Estimated by a model fitted to DFT

{"compound": "P6₃/mmc Ta₃AlC₂(0001) on P4₂/nmc ZrO₂(101)", "method": "estimated r2SCAN+rVV10", "remark": "this method failed a lab check: work of separation", "work of separation [J/m²]": 2.15}
{"compound": "Cd(0001) on IrO2(100) (rutile structure)", "method": "estimated r2SCAN+rVV10", "remark": "this method has passed no lab check, and failed one on pairs that react", "work of separation [J/m²]": 1.81}
{"compound": "Pm-3m YPd3(110) on I4mm BaSrTi2O6(100) [perovskite (110)]", "method": "estimated r2SCAN+rVV10", "remark": "this method failed a lab check: work of separation", "work of separation [J/m²]": 2.01}
{"compound": "P6₃/mcm Zr₅Ge₃(101̄0) on P6₃/mmc PtSb(101̄0)", "method": "estimated r2SCAN+rVV10", "work of separation [J/m²]": 2.9}
{"compound": "R3̄m Bi(0001) on Fm3̄m CoSi₂(111)", "method": "estimated r2SCAN+rVV10", "work of separation [J/m²]": 0.75}
{"compound": "zircon-type YVO₄(110)/Ni(001) interface", "method": "estimated r2SCAN+rVV10", "remark": "this method failed a lab check: a work of adhesion's change between two substrates", "work of separation [J/m²]": 1.42}
{"compound": "Pnma PtSi(011) on P6₃/mmc Ti₃AlC₂(0001)", "method": "estimated r2SCAN+rVV10", "work of separation [J/m²]": 4.02}
{"compound": "Fm-3m ThN(100) on P4/mmm MnIr(112)", "method": "estimated r2SCAN+rVV10", "work of separation [J/m²]": 2.84}